Approximate values from a learned model for possibly hypothetical materials (not simulated directly):

compound; space group; system; theory; remark; result
tetragonal Cd8Zr; I4/mmm, tetragonal; -; ML-r²SCAN; -; plasma frequency 4.71 eV
cubic GeRu; P2_13, cubic; indium-on-germanium substitution; ML-r2SCAN with HSE06 band edges; further charges may be stable; transition level above valence band (0/-1) 0.00 eV
tetragonal GaLa2Pt3Si4; P-4m2, tetragonal; -; ML-r²SCAN; -; plasma frequency 4.36 eV
monoclinic tribarium diarsenate; P2_1/c, monoclinic; neutral vacant barium site, Ba-rich; ML-r2SCAN+U; -; defect formation energy 10.67 eV
Y4Ti2O; I4/mmm; -; ML-r2SCAN+rVV10; -; shear modulus 39.4 GPa
amorphous Si21.2Y12.1Al4.5O51.6N10.6; -; -; ML-r2SCAN+rVV10; a learned potential made the glass; density 3.57 g/cm³
monoclinic Co4La3Se10Y; Cm, monoclinic; temperature: 300; ML-r2SCAN+rVV10; -; mean lattice thermal conductivity with one isotope of each element at 300 K by the Boltzmann equation in r2SCAN 0.73 W/(m K)
Cr3C(011) (Pnma) on AlSb(110) (F-43m); -; -; ML-r2SCAN+rVV10; this method failed a lab check; work of separation 2.75 J/m²
film of Sc5Si3 on Si(111), with Ga segregation; -; -; ML-r²SCAN; -; interface energy 0.55 J/m²
Li3Sb(100) (Fm-3m) contacted by Ta2AlC(0001) (P6_3/mmc); -; -; ML-r2SCAN+rVV10 with HSE06 band edges; this method failed a lab check; electron barrier 0.17 eV
tetragonal GeO6Sr2Zr; I4/m, tetragonal; -; ML-r²SCAN; -; hole mass 1.94 m_e
orthorhombic Nb12RhSn3; Pmmm, orthorhombic; -; ML-r²SCAN; -; plasma frequency 2.39 eV